Output of a DFT surrogate for possibly hypothetical materials (not first-principles results)

We ran ML-HSE06 on NaLaTe3As2O2 in P1 and found that its estimated Eg is 0.6 eV. When LaBaO2 in P4/mmm is calculated with ML-HSE06, the estimated Eg is 0.0 eV. We ran ML-HSE06 on C5H6O4Zn in P2/c and found that its estimated Eg is 6.3 eV. We ran ML-HSE06 on CoSnYSe3 in Cmcm and found that its estimated Eg is 1.2 eV. We ran ML-HSE06 on Fr4CuSi2O7 in P-1 and found that its estimated Eg is 3.6 eV. When Rb11HfTa7Ag14Se32 in C2 is calculated with ML-G0W0 with spin-orbit coupling, the estimated Eg is 2.9 eV. When Pd2TeTc2N6 in Cm is calculated with ML-HSE06, the estimated Eg is 0.0 eV. We ran ML-HSE06 on MnCrNiTe6 in Immm and found that its estimated Eg is 0.0 eV. We ran ML-DD-r2SCANH with spin-orbit coupling on Sr2Ag4Sn2As8S11 in P1 and found that its estimated Eg is 1.7 eV. We ran ML-GW (G0W0@r2SCAN) on Hg3BeS4 in R3m and found that its estimated Eg is 1.1 eV. We ran ML-evGW0 on Fe2Ru4O9 in Pmna and found that its estimated Eg is 0.6 eV. We ran ML-HSE06+D3 on Na2BaO2 in R-3m and found that its estimated Eg is 4.2 eV.